Machine-learning estimates, not calculations

1. α-alumina in R-3c, potassium on the aluminum site adjacent to hafnium on the aluminum site (K_Al–Hf_Al): ML-estimated DFT-HSE06 association energy (Fermi energy at the conduction band edge, positive if bound) -0.21 eV
2. rutile tin dioxide in P4_2/mnm, oxygen vacancy adjacent to phosphorus on the oxygen site (V_O–P_O): surrogate DFT-HSE06 association energy (neutral defects, positive if bound) 1.6 eV
3. HfO2 in Pca21, W on Hf's site next to a vacancy of O: ML-estimated DFT-HSE06 association energy (Fermi energy at mid-gap, positive if bound) 0.13 eV
4. wurtzite gallium nitride in P6_3mc, interstitial sodium adjacent to calcium on the gallium site (Na_i–Ca_Ga): ML-DFT-HSE06 association energy (Ca_Ga (q = -1) + Na_i (q = +1) -> (Ca_Ga-Na_i) (q = 0), positive if bound) 0.61 eV
5. 4H-silicon carbide in P6_3mc, nitrogen on the carbon site adjacent to gallium on the carbon site (N_C–Ga_C): surrogate DFT-HSE06 association energy (Ga_C (q = +1) + N_C (q = +1) -> (Ga_C-N_C) (q = +2), positive if bound) 0 eV
6. cubic gallium arsenide, interstitial oxygen adjacent to fluorine on the arsenic site (O_i–F_As): ML-DFT-HSE06 association energy (Fermi energy at mid-gap, positive if bound) 0.82 eV
7. β-Si3N4 in P63/m, I on N's site next to Te on N's site: surrogate DFT-HSE06 association energy (Fermi energy at the conduction band edge, positive if bound) -0.06 eV
8. wurtzite aluminum nitride in P6_3mc, interstitial cobalt adjacent to zirconium on the aluminum site (Co_i–Zr_Al): ML-estimated DFT-HSE06 association energy (Zr_Al (q = 0) + Co_i (q = +1) -> (Zr_Al-Co_i) (q = +1), positive if bound) 0.63 eV
9. beta-gallium oxide, tungsten on the gallium site adjacent to iron on the gallium site (W_Ga–Fe_Ga): ML-predicted DFT-HSE06 association energy (Fe_Ga (q = 0) + W_Ga (q = 0) -> (Fe_Ga-W_Ga) (q = 0), positive if bound) 0.25 eV
10. IGZO in P2/m, zinc antisite on the gallium site adjacent to lanthanum on the zinc site (Zn_Ga–La_Zn), compositionally ordered alloy: estimated DFT-HSE06 association energy (Fermi energy at mid-gap, positive if bound) 0.45 eV
11. Si2N2O in Cmc21, Cu on Si's site next to P on O's site: ML-DFT-HSE06 association energy (neutral defects, positive if bound) 3.41 eV
12. alpha-quartz silica in P3_221, interstitial nitrogen adjacent to a silicon vacancy (N_i–V_Si): ML-DFT-HSE06 association energy (V_Si (q = 0) + N_i (q = +1) -> (V_Si-N_i) (q = +1), positive if bound) 4.17 eV
13. diamond cubic Si in Fd-3m, Bi on Si's site next to interstitial Cu: ML-DFT-HSE06 association energy (Bi_Si (q = 0) + Cu_i (q = 0) -> (Bi_Si-Cu_i) (q = 0), positive if bound) 0.31 eV
14. hexagonal lanthanum oxide, interstitial lithium adjacent to gallium on the lanthanum site (Li_i–Ga_La): estimated DFT-HSE06 association energy (Ga_La (q = +1) + Li_i (q = +1) -> (Ga_La-Li_i) (q = +2), positive if bound) 0.42 eV
15. zircon-type hafnium silicate, indium on the hafnium site adjacent to bromine on the oxygen site (In_Hf–Br_O): ML-predicted DFT-HSE06 association energy (neutral defects, positive if bound) 6.48 eV
16. monoclinic ZrO2 in P21/c, Cl on O's site next to interstitial Be: ML-estimated DFT-HSE06 association energy (Cl_O (q = -1) + Be_i (q = -1) -> (Cl_O-Be_i) (q = -2), positive if bound) 0.55 eV